A machine-learned model estimated all of the following values to approximate the stated functional; they are not calculations or measurements. Some random noise has been added.

Applied to the nearest-neighbour configuration of Ge occupying one Zr site and Bi occupying one O site in ZrSiO4, ML-estimated HSE06 gives the neutral-pair binding energy as 3.1 eV.
Checked the ML-estimated HSE06 complex binding energy (sum of the two neutral formation energies minus that of the neutral pair) for substitutional Ca on the In site directly beside Mn on the In sublattice in zinc-blende InP and got 0.96 eV.
The short answer is that the ML-estimated HSE06 binding energy (neutral pair relative to its separate neutral parts, positive if bound) for the nearest-neighbour configuration of Cl at a site normally held by O and interstitial Pd in tetragonal SrTiO3 is 0.3 eV.
Turning to Sc at a site normally held by Hf as a nearest neighbour of a vacancy left by a missing O atom in hafnon, HfSiO4 (remark: all defects neutral), the ML-estimated HSE06 defect-pair binding energy amounts to 4.0 eV.
Within ML-estimated HSE06, the pair stabilization energy (energy saved by combining two neutral defects into a neutral complex) for substitutional Zr on the Si site directly beside the V_Hf defect in HfSiO4 (I41/amd) comes to 2.6 eV.
The value we adopt for the ML-estimated HSE06 pair binding energy (neutral charge states, negative if unbound) of an interstitial S atom and an interstitial W atom side by side in HfO2 (Pca21) is 4.6 eV.
Density functional theory with ML-estimated HSE06 puts the pair binding strength (energy by which the neutral pair lies below its separate neutral constituents) for Cu occupying one In site directly beside a vacant In site in In0.5Ga0.5As, with In and Ga in alternate (001) planes (the real alloy is mostly random) at about 0.08 eV.
Modelling a vacancy on the Al sublattice in the first coordination shell of a single Zr atom replacing La in LaAlO3 with ML-estimated HSE06, one finds that the binding energy (energy released when two neutral defects form a neutral pair) is 4.4 eV.
Here the binding energy (neutral pair relative to its separate neutral parts, positive if bound) for the La_Sn substitutional defect next to a vacant O site in SnO (P4/nmm) is given by ML-estimated HSE06 as 0.3 eV.
ML-estimated HSE06 pair binding energy (energy of the isolated neutral defects minus that of the neutral pair) for the Zr interstitial as a nearest neighbour of a single Pt interstitial in ZrSiO4: 2.8 eV.
Applied to InGaAs2 with Nb at a site normally held by Ga sitting right next to the P-on-As substitution, ML-estimated HSE06 gives the neutral-pair binding energy (positive when the pair is more stable than its separate neutral parts) as about 0.6 eV.
According to ML-estimated HSE06, the binding energy (cost of moving the two defects far apart, all species neutral) for a pair of adjacent defects in zircon, ZrSiO4 comprising the Ca_Si substitutional defect and an interstitial C atom equals 4.7 eV.
The ML-estimated HSE06 functional places the neutral complex binding energy for the nearest-neighbour configuration of a single La atom replacing In and Sb on the In sublattice in InGaZnO4 at 0.88 eV.
Entry for the Au interstitial adjacent to an interstitial Ta atom in InGaZnO4: ML-estimated HSE06 binding energy (drop in energy from two distant neutral defects to one neutral pair) = 1.1 eV.
Here the neutral-state binding energy for an interstitial vanadium atom with a single Pt interstitial as its nearest neighbour in GaP is given by ML-estimated HSE06 as 1.13 eV.
Based on ML-estimated HSE06, the defect-defect binding energy for Ti at an interstitial site directly beside the Y_Sc substitutional defect in Sc2O3 (Ia-3) (remark: all defects neutral) is estimated at about 0.87 eV.
Next is a single Li atom replacing Si and As occupying one C site in adjacent positions in the SiC (P63mc) lattice, where ML-estimated HSE06 puts the binding energy (neutral pair relative to its separate neutral parts, positive if bound) at 3.93 eV.
For reference, the ML-estimated HSE06 defect-pair binding energy (all species neutral, positive for attraction) for Zn substituting for Sr directly beside an interstitial Cl atom in tetragonal SrTiO3 is 2.7 eV.
